Machine-learning estimates, not calculations

We ran ML-estimated r2SCAN+rVV10 on BiTi8O7(010) on RuB2(001) and found that its work of separation per unit area is 2.9 J/m^2.
We ran ML-estimated r2SCAN+rVV10 on Pbcn FeAl3Si2(001) on P21/c Co2Al9(001) and found that its work of separation per unit area is 3.2 J/m^2.
When I-43m Pd16S7(110) on Pm-3m CsBr(110) is calculated with ML-estimated r2SCAN+rVV10 (remark: this method failed a lab check: work of separation), the work of separation per unit area is 0.8 J/m^2.
We ran ML-estimated r2SCAN+rVV10 on Ti3SiC2(0001) on Mg4Ta2O9(0001) (remark: this method failed a lab check: work of separation) and found that its work of separation per unit area is 2.7 J/m^2.
When LaMg3(100) on BaO(100) is calculated with ML-estimated r2SCAN+rVV10 (remark: this method failed a lab check: work of separation), the work of separation per unit area is 1.3 J/m^2.
When PbTe(110) on OsAl2(001) is calculated with ML-estimated r2SCAN+rVV10, the work of separation per unit area is 1.3 J/m^2.
We ran ML-estimated r2SCAN+rVV10 on Pm-3m PrB6(111) on Pnma Ni3B(010) and found that its work of separation per unit area is 3.6 J/m^2.
When GaAs(110) on Al2TiO5(010) is calculated with ML-estimated r2SCAN+rVV10, the work of separation per unit area is 0.4 J/m^2.